Properties predicted by machine learning (not first-principles results).

At the ML-r²SCAN with HSE06 band edges level, a vanadium atom occupying a Cu lattice site in stannite Cu₂BeSnS₄ (in the growth regime where the defect forms most readily) (remark: further charges may be stable) shows a midgap formation energy of 1.9 eV.